- CuAl6Zr4YGe4 (space group C2/m, no. 12): ML-r2SCAN resistivity at 300 K 31.6 μΩ cm
- Th2SeI2 (space group R-3m, no. 166): ML-PBEsol with spin–orbit coupling resistivity at 300 K 94 μΩ cm
- LaRhIr (space group Imma): ML-r2SCAN resistivity at 300 K 34.4 μΩ cm
- ZrNi2Sb (space group P6_3/mmc, no. 194): ML-r2SCAN resistivity at 300 K 57 μΩ cm
- ordered Ni4As3.5P1.5 (space group P-31m, no. 162): ML-r2SCAN resistivity at 300 K 24.0 μΩ cm
- ordered TiGe0.25Si1.75 (space group I2_12_12_1, no. 24): ML-r2SCAN resistivity at 300 K 12.8 μΩ cm
- NiCo7Si16 (space group Fm-3m, no. 225): ML-r2SCAN resistivity at 300 K 8.7 μΩ cm
- ordered Hf0.5Zr1.5C (space group P-6m2, no. 187): ML-r2SCAN resistivity at 300 K 39.3 μΩ cm
- Pb2CuSb4 (space group P-4m2): ML-r2SCAN resistivity at 300 K 42.4 μΩ cm
- La2Sc3Si4 (space group Pnma): ML-r2SCAN resistivity at 300 K 206 μΩ cm
- Pt10Pd5Sr3 (space group P-4m2, no. 115): ML-r2SCAN resistivity at 300 K 37.2 μΩ cm
- Rh2ZrSr (space group P4/mmm, no. 123): ML-r2SCAN resistivity at 300 K 12.3 μΩ cm
- Hf7As4 (space group C2/m, no. 12): ML-PBEsol resistivity at 300 K 102 μΩ cm
- BaHo2Si4NiOs (space group P3m1, no. 156): ML-r2SCAN resistivity at 300 K 40.4 μΩ cm
- SnGa2Fe (space group Imma, no. 74): ML-r2SCAN resistivity at 300 K 69 μΩ cm
- AlMn4Zr5 (space group Pmn2_1, no. 31): ML-r2SCAN resistivity at 300 K 153 μΩ cm
- Cu23Sr9O18 (space group Pmm2, no. 25): ML-r2SCAN resistivity at 300 K 52 μΩ cm
- Sc3IrAl3Ge2 (space group P-62m): ML-r2SCAN resistivity at 300 K 39.8 μΩ cm
- Nb4Pt3 (space group R-3m, no. 166): ML-r2SCAN resistivity at 300 K 40.6 μΩ cm
- Y3ZrN4 (space group Cmmm): ML-r2SCAN resistivity at 300 K 16.1 μΩ cm
- Ga3Rh2Zr2 (space group C2/m, no. 12): ML-r2SCAN resistivity at 300 K 41.1 μΩ cm
- AlW6V2 (space group C2/m, no. 12): ML-r2SCAN resistivity at 300 K 39.7 μΩ cm
- Al8BC5 (space group R-3m, no. 166): ML-r2SCAN resistivity at 300 K 44.5 μΩ cm
- Zn3Pd4Ti (space group Im-3m, no. 229): ML-r2SCAN resistivity at 300 K 31.8 μΩ cm
- VW4C5 (space group I4/m, no. 87): ML-r2SCAN resistivity at 300 K 34.8 μΩ cm
- PbPdCu (space group P-62m, no. 189): ML-r2SCAN resistivity at 300 K 20.3 μΩ cm
- AuPdAg3Zr8F3 (space group Pm, no. 6): ML-r2SCAN resistivity at 300 K 97 μΩ cm
- Cu2MgGe (space group P6_3/mmc, no. 194): ML-r2SCAN resistivity at 300 K 13.1 μΩ cm
- AgTa4ScSb4 (space group P-1, no. 2): ML-PBEsol with spin–orbit coupling resistivity at 300 K 79 μΩ cm
- Pt6FeMn (space group P4/mmm, no. 123): ML-PBEsol resistivity at 300 K 10.8 μΩ cm
- NiCr2V22Mg2Lu (space group Pmm2, no. 25): ML-r2SCAN resistivity at 300 K 119 μΩ cm
- Ir3Ni2Fe (space group Imm2, no. 44): ML-PBEsol resistivity at 300 K 27.5 μΩ cm